About these data: all values are estimated by a machine-learned model of the named method and are neither calculated nor measured. Some random noise has been added.

Result for NaF(001) coated with Ga(010), with 4.8 atoms of Cr per square nanometre at the boundary (remark: this method failed a lab check: a work of adhesion's change between two substrates), ML-predicted r2SCAN+rVV10 level, relaxed work of separation (impurity left on the energetically preferred surface): 0.4 J/m2.
Estimated relaxed separation work for the In(101)/YF3(111) interface with an amount of H equivalent to 1.08 ML (remark: this method failed a lab check: a work of adhesion's change between two substrates) (ML-predicted r2SCAN+rVV10): 0.4 J/m2.
Turning to the Mo(110)/Sr-terminated SrHfO3(010) stack with 1/3 ML of Cl between the layers (remark: not checked against measurements), the ML-predicted r²SCAN relaxed work of adhesion amounts to about 0.2 J/m2.
The work of separation after relaxation that ML-predicted r2SCAN+rVV10 assigns to an overlayer of Co(0001) on La2SiO5(100) with Ti at an areal density of 1.9 nm^-2 at the buried interface (remark: this method failed a lab check: a work of adhesion's change between two substrates) is 1.59 J/m2.
Result for Co(0001) on rutile-structured TiO2(101) with 9.3 atoms/nm² of Cl between them (remark: not checked against measurements), ML-predicted r²SCAN level, interfacial work of separation (both surfaces relaxed, impurity retained by the one that binds it more strongly): about 0.06 J/m2.
With ML-predicted r2SCAN+rVV10, the relaxed interfacial work of separation for Ag(111) on baddeleyite-structured ZrO2(-111) with O at 1/4 monolayer coverage between them (remark: this method failed a lab check: a work of adhesion's change between two substrates) is 1.2 J/m2.
For the W(110)/B-terminated Mo2B(001) stack with 6.5 Cr atoms per square nanometre between the layers (remark: not checked against measurements), the ML-predicted r²SCAN relaxed work of adhesion is 3.86 J/m2.
Using ML-predicted r2SCAN+rVV10, we find that the relaxed work of separation (impurity left on the energetically preferred surface) for C54-structured TiSi2(001) coated with Sn(100), with an amount of N equivalent to 0.58 ML at the boundary (remark: this method has passed no lab check, and failed one on pairs that react) is 0.9 J/m2.
[ML-predicted r²SCAN] The interfacial work of separation for an overlayer of Al(111) on B-terminated ZrB2(0001) with 3/4 ML of C at the buried interface (remark: not checked against measurements) is about 1.63 J/m2.
We report the ML-predicted r²SCAN relaxed work of adhesion for the Pd(001)-on-Sr-terminated SrSnO3(010) interface carrying an amount of N equivalent to 1/4 ML (remark: not checked against measurements) as 0.39 J/m2.
In ML-predicted r²SCAN, the impurity-modified work of separation associated with CuAu(101) deposited over 7.4 atoms/nm² of Cr on MoO2(-101) (remark: not checked against measurements) is about 1.52 J/m2.
Property: relaxed work of separation (impurity left on the energetically preferred surface); system: a layer of Cu(111) on a substrate of β-gallia-structured Ga2O3(100) with 11.4 atoms/nm² of F sandwiched between them (remark: this method failed a lab check: a work of adhesion's change between two substrates); ML-predicted r2SCAN+rVV10 value: 0.6 J/m2.
Result for Tl(0001) in contact with Ti-terminated Ti2AlN(0001) across an interface containing Cl at 1.44 monolayer coverage (remark: this method has passed no lab check, and failed one on pairs that react), ML-predicted r2SCAN+rVV10 level, relaxed work of adhesion: about 0.5 J/m2.
